Values estimated by a neural network for known or invented materials (not calculations):

crystal  space group  method  interband ε2 (3 eV)
MgPt6Sn  #123  ML-DFT-r2SCAN  16
Sr2Rh3CuSc4  #115  ML-DFT-r2SCAN  11
Cr5Al  #65  ML-DFT-r2SCAN  22
Au3GaLa2  #44  ML-DFT-r2SCAN  7.6
NbPt8Cu2  #12  ML-DFT-r2SCAN  18
PdSnTe  #129  ML-r²SCAN+rVV10  16
CrNi3Sb4  #164  ML-DFT-r2SCAN  13
V4PdGe2  #63  ML-DFT-r2SCAN  18
Pt15Si  Pm-3m  ML-DFT-r2SCAN  12
Sr2Mg4InP3  #115  ML-DFT-r2SCAN  12
Ca3Cu2In3  #12  ML-DFT-r2SCAN  7.3
La4ZrCrGa6Si4Pt2  #38  ML-DFT-r2SCAN  17
Ti2V5W4  #12  ML-DFT-r2SCAN  20
TiFe6Li5  #71  ML-DFT-r2SCAN  12
ScNiCuSi2  I-4m2  ML-DFT-r2SCAN  13
Ag4Au3Si2  #12  ML-DFT-r2SCAN  11